Properties predicted by machine learning for possibly hypothetical materials (not simulated directly).

crystal, method, potential step due to the interface dipole [eV]
rhombohedral KLaTe2 (11-20) deposited on orthorhombic Pb2OClF (010), ML-r²SCAN+rVV10, -0.4